V2O5 (Cmcm), interstitial H by ML-HSE06 (remark: further charges may be stable) -> (+/0) donor level above the valence band 2.64 eV
RbNaDy2O4 (R-3m), interstitial Dy by ML-HSE06 (remark: further charges may be stable; 4f levels left out) -> (+/0) donor level above the valence band 4.90 eV
hexagonal Al3YC3 (P63/mmc), Cr(Al) by ML-r²SCAN with HSE06 band edges (remark: further charges may be stable) -> (+/0) donor level above the valence band 0.40 eV
TlPdGaF6 (P312), interstitial H by ML-r²SCAN with HSE06 band edges (remark: further charges may be stable) -> (+/0) donor level above the valence band 2.20 eV
triclinic ordered In0.5Ga1.5O3 (P-1), Sn(In) by ML-HSE06 (remark: further charges may be stable) -> (+/0) donor level above the valence band 3.76 eV
orthorhombic dicalcium silicate (Pnma), Cl(O) by ML-HSE06 (remark: further charges may be stable) -> (+/0) donor level above the valence band 5.15 eV
hexagonal scandium aluminate (P63/mmc), Vac(O) by ML-HSE06 (remark: further charges may be stable) -> (+/0) donor level above the valence band 3.97 eV
rhombohedral zinc metatitanate (R-3), Nb(Ti) by ML-r²SCAN with HSE06 band edges (remark: further charges may be stable) -> (+/0) donor level above the valence band 4.03 eV
tetragonal Al4C2OS (I-4), F(O) by ML-HSE06 (remark: further charges may be stable) -> (+/0) donor level above the valence band 2.49 eV
Sb2Se2S (C2/m), S on Sb's site by ML-DD-RSH-CAM (remark: further charges may be stable) -> (+/0) donor level above the valence band 0.34 eV
tetragonal silver tungsten sulfide (I-42m), W(i) by ML-r²SCAN+rVV10 with HSE06 band edges (remark: further charges may be stable) -> (+/0) donor level above the valence band 1.06 eV
Cu2HgSiSe4 (Pmn21), As on Se's site by ML-HSE06 (remark: further charges may be stable) -> (+/0) donor level above the valence band 0.01 eV
monoclinic Mg3NF3 (P21/m), Mg(i) by ML-HSE06 (remark: further charges may be stable) -> (+/0) donor level above the valence band 4.38 eV
MgSe (P42/mnm), interstitial Zn by ML-r²SCAN with HSE06 band edges (remark: further charges may be stable) -> (+/0) donor level above the valence band 2.51 eV
titanite (calcium titanium silicate) (C2/c), Nb(Ti) by ML-DD-RSH-CAM (remark: further charges may be stable) -> (+/0) donor level above the valence band 4.72 eV
trigonal AlGaAg2O4 (P-3m1), Si(Ga) by ML-r²SCAN with HSE06 band edges (remark: further charges may be stable) -> (+/0) donor level above the valence band 2.38 eV